Estimates for ideal, clean interfaces

Crystal & Theory & Remark & W$_{sep}$ [J/m2] \\
\hline
cubic RhSi(110)/cubic LaPt$_2$(110) junction & estimated r²SCAN+rVV10 & - & 3.08 \\
marcasite-type NiSb$_2$(101)/rhombohedral CuRhO$_2$(10$\bar{1}$4) junction & estimated r²SCAN+rVV10 & this method failed a lab check: work of separation & 1.63 \\
trigonal MgBr$_2$(0001)/zinc-blende BeTe(111)B junction & estimated r²SCAN+rVV10 & - & 0.19 \\
hexagonal LaZn$_5$(10$\bar{1}$0)/rutile IrO$_2$(110) junction & estimated r²SCAN+rVV10 & - & 3.83 \\
rhombohedral Ni$_3$C(11$\bar{2}$3)/orthorhombic Ag$_2$O$_3$(010) junction & estimated r²SCAN+rVV10 & this method failed a lab check: work of separation & 4.56 \\
CsCl-type YbIn(111)/rhombohedral Bi(0001) junction & estimated r²SCAN+rVV10 & - & 1.11 \\
hexagonal Zr$_3$Al$_3$C$_5$(0001)/tetragonal CsAgO(101) junction & estimated r²SCAN+rVV10 & this method failed a lab check: work of separation & 0.74 \\
Pmmn RuB2(110) on P6/mmm YSi2(10-11) & estimated r²SCAN+rVV10 & - & 2.44 \\
cubic Yb(110)/tetragonal BaTiO$_3$(100) junction & estimated r²SCAN+rVV10 & this method failed a lab check: work of separation & 2.35 \\
face-centered cubic Ag(110)/fcc Pt(110) junction & estimated r²SCAN+rVV10 & - & 3.94 \\
Fe(110)/MoSi$_2$(110) (molybdenum disilicide structure) interface & estimated r²SCAN+rVV10 & this method has passed no lab check, and failed one on pairs that react & 4.42 \\
orthorhombic BaPd(111)/hexagonal Ni$_3$N(11$\bar{2}$1) junction & estimated r²SCAN+rVV10 & - & 2.35 \\
hexagonal Zr$_5$Si$_3$(0001)/cubic NiAl(111) junction & estimated r²SCAN+rVV10 & - & 3.7 \\
D03 LaMg$_3$(111)/hexagonal ZrNi$_3$(0001) junction & estimated r²SCAN+rVV10 & - & 3.35 \\
Cmmm BiTi8O7(010) on Pnnm FeAs2(001) & estimated r²SCAN+rVV10 & this method failed a lab check: work of separation & 2.11 \\
cubic CuI(110)/TiO$_2$(110) [P4$_2$/mnm] junction & estimated r²SCAN+rVV10 & - & 0.26 \\
orthorhombic MgTi$_2$O$_5$(110)/cubic CeO$_2$(111) junction & estimated r²SCAN+rVV10 & - & 1.27 \\
thortveitite-type Lu$_2$Si$_2$O$_7$(110)/rock-salt CdO(100) junction & estimated r²SCAN+rVV10 & - & 1.22 \\
I4/mcm Ta5Si3(110) on Cmcm Al2TiO5(010) & estimated r²SCAN+rVV10 & this method failed a lab check: work of separation & 1.79 \\
cubic YH$_2$(111)/rhombohedral HgIn(01$\bar{1}$2) junction & estimated r²SCAN+rVV10 & - & 1.31 \\
Fd-3m MgCu2(110) on R-3m Y2C(10-14) & estimated r²SCAN+rVV10 & - & 2.53 \\
orthorhombic Cu$_3$Ge(001)/bct Pa(110) junction & estimated r²SCAN+rVV10 & - & 3.05 \\
rhombohedral SrCN$_2$(01$\bar{1}$2)/rhombohedral RbSmO$_2$(10$\bar{1}$4) junction & estimated r²SCAN+rVV10 & - & 0.67 \\
orthorhombic MgB$_4$(101)/orthorhombic Na$_2$PtO$_2$(001) junction & estimated r²SCAN+rVV10 & - & 1.68 \\